Estimates for ideal, clean interfaces

ML-estimated r²SCAN+rVV10 predicts that PtGe(011) on top of Cu2SnTe3(121) has a work of separation per unit area of 0.93 J m⁻².
ML-estimated r²SCAN+rVV10 predicts that ZnSnAs2(110) on top of cubic SrZrO3(110) has a work of separation per unit area of 1.18 J m⁻².
ML-estimated r²SCAN+rVV10 gives BeS(110) on top of MgMoO4(010) a work of separation per unit area of 0.69 J m⁻².
ML-estimated r²SCAN+rVV10 gives Pm-3m LuMg(100) on I4/mmm WSi2(001) a work of separation per unit area of 3.68 J m⁻².
ML-estimated r²SCAN+rVV10 predicts that Hf5Te4(110) on top of NbAs2(001) has a work of separation per unit area of 1.66 J m⁻².
ML-estimated r²SCAN+rVV10 gives Mg(0001) on top of Hf2Si(211) a work of separation per unit area of 2.14 J m⁻².
ML-estimated r²SCAN+rVV10 predicts that P63/mmc MnAs(10-10) on Pm-3m TiRu(110) has a work of separation per unit area of 2.82 J m⁻².
ML-estimated r²SCAN+rVV10 gives YIr2(111) on top of ZrS2(0001) (remark: this method failed a lab check: work of separation) a work of separation per unit area of 2.03 J m⁻².